Predictions of a model fitted to DFT for possibly hypothetical materials

Compound & Functional & Unrelaxed work of separation [J/m²] \\
\hline
monolayer PbI2 on NiTe2 & ML-r²SCAN+rVV10 & 0.20 \\
MoSSe monolayer (Se side down) in contact with Td-MoTe2 & ML-r²SCAN+rVV10 & 0.27 \\
monolayer InSe on Ru(11-20) & ML-r²SCAN+rVV10 & 4.27 \\
monolayer phosphorene on Fe(100) & ML-r²SCAN+rVV10 & 4.48 \\